ML-r²SCAN+rVV10 with HSE06 band edges gives the RbLuSe2(10-14)/InP(110) heterojunction a hole barrier from RbLuSe2 into InP of -0.2 eV.

ML-r²SCAN+rVV10 with HSE06 band edges predicts that the PbTe(110)/BAs(110) heterojunction has a hole barrier from PbTe into BAs of -0.3 eV.

ML-r²SCAN+rVV10 with HSE06 band edges predicts that the ZrCoBi(110)/BiOCl(001) heterojunction has a hole barrier from ZrCoBi into BiOCl of 3.2 eV.

ML-r²SCAN+rVV10 with HSE06 band edges gives the ferroelectric orthorhombic HfO2(210)/CuBSe2(110) heterojunction a hole barrier from HfO2 into CuBSe2 of -3.3 eV.

ML-r²SCAN+rVV10 with HSE06 band edges gives Ia-3 AgSbF6(110) on R-3m CdCN2(01-12) a hole barrier from AgSbF6 into CdCN2 of -1.8 eV.

ML-r²SCAN+rVV10 with HSE06 band edges gives the CaI2(0001)/Ba2ZnSb2(010) heterojunction a hole barrier from CaI2 into Ba2ZnSb2 of -3.8 eV.

ML-r²SCAN+rVV10 with HSE06 band edges predicts that the MgO(100)/BaSrTi2O6(110) [perovskite (100)] heterojunction has a hole barrier from MgO into BaSrTi2O6 of 0.0 eV.

ML-r²SCAN+rVV10 with HSE06 band edges gives the MgGeP2(001)/KH(110) heterojunction a hole barrier from MgGeP2 into KH of 1.5 eV.

ML-r²SCAN+rVV10 with HSE06 band edges predicts that the NbRuSb(110)/monoclinic Ga2O3(100) heterojunction has a hole barrier from NbRuSb into Ga2O3 of 3.4 eV.

ML-r²SCAN+rVV10 with HSE06 band edges predicts that P42/mnm GeO2(110) on Pmc21 AlGaN2(100) [wurtzite (11-20)] has a hole barrier from GeO2 into AlGaN2 of -1.4 eV.

ML-r²SCAN+rVV10 with HSE06 band edges predicts that the RuGa2(111)/rhombohedral SnTe(11-20) heterojunction has a hole barrier from RuGa2 into SnTe of 0.3 eV.

ML-r²SCAN+rVV10 with HSE06 band edges predicts that the Nd2O2Te(103)/orthorhombic BaTiO3(010) heterojunction, coincidence cell 2 (remark: 4f levels left out) has a hole barrier from Nd2O2Te into BaTiO3 of 2.6 eV.

ML-r²SCAN+rVV10 with HSE06 band edges predicts that the La2Si2O7(011)/hexagonal MoTe2(0001) heterojunction, coincidence cell 2 has a hole barrier from La2Si2O7 into MoTe2 of -0.9 eV.

ML-r²SCAN+rVV10 with HSE06 band edges predicts that the 4H SiC(10-10)/AgInSe2(110) heterojunction has a hole barrier from SiC into AgInSe2 of -0.6 eV.

ML-r²SCAN+rVV10 with HSE06 band edges predicts that the CaMoO4(001)/IrP3(110) heterojunction has a hole barrier from CaMoO4 into IrP3 of -4.5 eV.

ML-r²SCAN+rVV10 with HSE06 band edges gives F-43m InP(110) on Pm-3m CsCl(110) a hole barrier from InP into CsCl of 2.8 eV.

ML-r²SCAN+rVV10 with HSE06 band edges predicts that the Na2PtO2(010)/Bi2OS2(001) heterojunction has a hole barrier from Na2PtO2 into Bi2OS2 of 0.2 eV.

ML-r²SCAN+rVV10 with HSE06 band edges predicts that Fd-3m Si(110) on P4/nmm AgLaOS(001) has a hole barrier from Si into AgLaOS of 0.4 eV.

ML-r²SCAN+rVV10 with HSE06 band edges predicts that the BaCu2Se2(101)/Co2O(111) [Pn-3m] heterojunction has a hole barrier from BaCu2Se2 into Co2O of 0.4 eV.

ML-r²SCAN+rVV10 with HSE06 band edges predicts that the Na2S5(110)/LaCuOS(001) heterojunction has a hole barrier from Na2S5 into LaCuOS of -1.0 eV.

ML-r²SCAN+rVV10 with HSE06 band edges predicts that the Mg2Sn(110)/BAs(111)B heterojunction has a hole barrier from Mg2Sn into BAs of 0.4 eV.

ML-r²SCAN+rVV10 with HSE06 band edges gives the InSe(0001) [P6_3/mmc]/Ag2MoO4(111) heterojunction a hole barrier from InSe into Ag2MoO4 of -0.1 eV.

ML-r²SCAN+rVV10 with HSE06 band edges predicts that the MgF2(100)/GeAsSe(001) heterojunction has a hole barrier from MgF2 into GeAsSe of -5.2 eV.

ML-r²SCAN+rVV10 with HSE06 band edges predicts that Fm-3m LiH(100) on F-43m GaAs(110) has a hole barrier from LiH into GaAs of -1.4 eV.

ML-r²SCAN+rVV10 with HSE06 band edges predicts that R-3m NaErS2(10-14) on Pcca BiGaO3(001) (remark: 4f levels left out) has a hole barrier from NaErS2 into BiGaO3 of 0.9 eV.

ML-r²SCAN+rVV10 with HSE06 band edges predicts that the cubic GeTe(100)/K3OI(110) heterojunction has a hole barrier from GeTe into K3OI of 0.1 eV.

ML-r²SCAN+rVV10 with HSE06 band edges predicts that Fm-3m Mg2Si(111) on Pbca PdSe2(001) has a hole barrier from Mg2Si into PdSe2 of 0.2 eV.

ML-r²SCAN+rVV10 with HSE06 band edges gives the SrF2(111)/YF3(101) heterojunction a hole barrier from SrF2 into YF3 of 0.8 eV.

ML-r²SCAN+rVV10 with HSE06 band edges gives the Te4O9(0001)/SrMg2Bi2(0001) heterojunction a hole barrier from Te4O9 into SrMg2Bi2 of -3.7 eV.

ML-r²SCAN+rVV10 with HSE06 band edges predicts that the hexagonal CuI(10-10)/BaSnO3(110) heterojunction has a hole barrier from CuI into BaSnO3 of 2.4 eV.

ML-r²SCAN+rVV10 with HSE06 band edges gives the rhombohedral Ga2O3(01-12)/Bi2Te3(0001) heterojunction a hole barrier from Ga2O3 into Bi2Te3 of -2.3 eV.

ML-r²SCAN+rVV10 with HSE06 band edges predicts that the Li2Te(111)/GdScO3(100) heterojunction (remark: 4f levels left out) has a hole barrier from Li2Te into GdScO3 of 2.2 eV.